| crystal | symmetry | theory | predicted band gap [eV] |
|---|---|---|---|
| In16FeSi8Ni7S48 | R3 | ML-HSE06+D3 | 2.0 |
| Rb3SeS2 | Immm | ML-hybrid DFT (HSE06) | 2.3 |